# Estimates from a network trained on simulations for materials that may not exist (not simulated directly)

amorphous Mo72Y13Ta10Ba5 oxide was studied in ML-r2SCAN+rVV10 (remark: a learned potential made the glass), where its density (d) equals 5.1 g/cm3.

Within ML-r2SCAN+rVV10, amorphous Se73Si15Te12 (remark: a learned potential made the glass) is found to have a density (d) of 4.1 g/cm3.

Within ML-r2SCAN+rVV10, amorphous ZrO2-SiO2-SrO (molar ratio 83:12:5) (remark: a learned potential made the glass) is found to have a density (d) of 5.1 g/cm3.

amorphous Al0.58Hf0.42O0.75N0.64 was studied in ML-r2SCAN+rVV10 (remark: a learned potential made the glass), where its density (d) equals 6.5 g/cm3.

Within ML-r2SCAN+rVV10, amorphous S46Sb36Se10As8 (remark: a learned potential made the glass) is found to have a density (d) of 4.3 g/cm3.

Within ML-DFT (r2SCAN), amorphous Mo46Al20Y18Zr16 (remark: a learned potential made the glass) is found to have a density (d) of 6.7 g/cm3.

amorphous Al0.39Si0.38B0.23O0.24N0.97 was studied in ML-r2SCAN+rVV10 (remark: a learned potential made the glass), where its density (d) equals 2.9 g/cm3.

Within ML-r2SCAN+rVV10, amorphous Si0.8Sr0.2O0.52N0.85 (remark: a learned potential made the glass) is found to have a density (d) of 3.2 g/cm3.

amorphous Au53Ti24P16Hf7 oxide was studied in ML-r2SCAN+rVV10 (remark: a learned potential made the glass), where its density (d) equals 6.9 g/cm3.

Within ML-r2SCAN+rVV10, amorphous ZnO-In2O3-Al2O3 (molar ratio 65.8:18.8:15.4) (remark: a learned potential made the glass) is found to have a density (d) of 5.4 g/cm3.

amorphous Se44P38S18 was studied in ML-r2SCAN+rVV10 (remark: a learned potential made the glass), where its density (d) equals 3.3 g/cm3.

amorphous In70Sn30 oxide was studied in ML-r2SCAN+rVV10 (remark: a learned potential made the glass), where its density (d) equals 6.8 g/cm3.